Estimates for ideal, clean interfaces

estimated r²SCAN+rVV10 gives P4/nmm ZrSiS(001) on Fm-3m Cs2SnCl6(110) (remark: this method failed a lab check: work of separation) a work of separation of 0.3 J/m².
estimated r²SCAN+rVV10 gives a bcc Cr(100)/hexagonal WB2(0001) stack a work of separation of 4.5 J/m².
estimated r²SCAN+rVV10 gives a cubic LaPb3(110)/rhombohedral GaF3(01-12) stack (remark: this method failed a lab check: work of separation) a work of separation of 1.2 J/m².
estimated r²SCAN+rVV10 predicts that a cubic LaZn(110)/cubic Mg2Ge(110) stack (remark: this method failed a lab check: work of separation) has a work of separation of 1.7 J/m².
estimated r²SCAN+rVV10 gives P21/m HfSe3(10-1) on P63mc GaN(11-20) a work of separation of 0.4 J/m².
estimated r²SCAN+rVV10 gives a cubic SrHg(110)/hexagonal PtSn(10-10) stack a work of separation of 1.9 J/m².
estimated r²SCAN+rVV10 gives an orthorhombic CrB(010)/orthorhombic Rh2O3(001) stack (remark: this method failed a lab check: work of separation) a work of separation of 4.3 J/m².
estimated r²SCAN+rVV10 predicts that a rhombohedral Ti8C5(0001)/orthorhombic Fe3C(010) stack has a work of separation of 4.8 J/m².